Crystal & Symmetry & Functional & Width of the photon-energy range with hyperbolic dispersion [eV] \\
\hline
Mn2N & I41/amd & ML-r²SCAN & 0.00 \\